These calculated values have been blurred a little, so none is exact

We ran approximate HSE06 on the interstitial As atom in charge state -1 in cubic BN and found that its energy barrier for diffusion (excluding formation) (in all three dimensions) is 6.64 eV.
When B substituting Si and migrating via a Si vacancy carrying total charge -2 in 4H-SiC (unpaired electrons: 3) is calculated with approximate r2SCAN, the migration enthalpy (within the (0 0 1) plane) is 3.49 eV.